Estimates, from a fitted model

# ML-estimated highest phonon frequency [THz]; ML-estimated heat of formation [eV atom⁻¹]
PbMgLa₂O₆: 19 -2.86
TiGeRh: 9.4 -0.81
Pt₃S₄: 11 -0.37
Mg₃YSb₃: 7.8 -0.70
TbK₂O₃: 17 -2.59
ZnIr₀.₄Pt₀.₆O₃: 20 -1.14
BrH₄NO₄: 110 -0.30
CrTeBr: 8.0 -0.67
Er₃Si₂Ni: 9.6 -0.82
Nd₃Cu₂Sb₃O₁₄: 23 -2.33
MgO₂Cl₂: 28 -1.12
CuH₄Pb₂Br₂O₄: 92 -1.07
HfN₀.₅₇₄C₀.₂₄₆: 18 -1.65
FeF₄C₃O₅: 52 -1.65
PbAlO₃: 20 -2.25
Ba₂MnAg₁.₈₅₄S₀.₀₆Se₁.₉₄O₂ (#139): 12 -1.72
CdSe₀.₆₇S₀.₃₃: 8.2 -0.75
SrLaFeCuO5: 19 -2.47
Y₂Se₃O₁₂ (#15): 29 -1.83
CdMnGd₂Te₂O₁₀: 23 -2.24
Mg₄CN₄: 62 -0.81
Cs2PdN2: 34 -0.23
InRb₂LiF₆: 15 -3.04
Ca₂C₁₂Se₅Cl₁₂O₁₂: 58 -0.91
LiB₂Pd (#225): 29 -0.32
Sb₃AgSe₅: 6.3 -0.22
HgCs₄Cl₆: 7.0 -1.89
K2RbMnC6N6: 64 -0.21
Ir₃KNbO₉: 24 -1.48
RbSrGa₃H₁₂: 59 -0.20
Ba₂H₈PtO₈: 87 -1.50
K₂NO₃F: 42 -1.47